Crystal, Symmetry, Method, 12 component of the elastic stiffness tensor in Voigt notation [GPa]
orthorhombic MoCoAs, "Pnma, No. 62", ML-r2SCAN, 174
triclinic Ge24H26N2O14Zn2, "P-1, No. 2", ML-r2SCAN+rVV10, 9
tetragonal SnGe2O4, "P4_2/mbc, No. 135", ML-r2SCAN, 76
Na3Sb, P63/mmc, ML-r2SCAN, 14
tetragonal Cr3FeRh12, "P4/mmm, No. 123", ML-r2SCAN, 172
tetragonal InGaIr3Pt3, "P-4, No. 81", ML-r2SCAN, 192
tetragonal Sc8FeAu2, "P4/nmm, No. 129", ML-r2SCAN, 51
Cs3OI, P63/mmc, ML-r2SCAN+rVV10, 12
hexagonal YZrSc2Ga3CuGe9, "P-6m2, No. 187", ML-r2SCAN, 64
monoclinic Y2PdZn2, "C2/m, No. 12", ML-r2SCAN, 68
rhombohedral Y4MgPdPb2, "R-3m, No. 166", ML-r2SCAN, 47
trigonal C14H12O4, "P31m, No. 157", ML-r2SCAN+rVV10, 13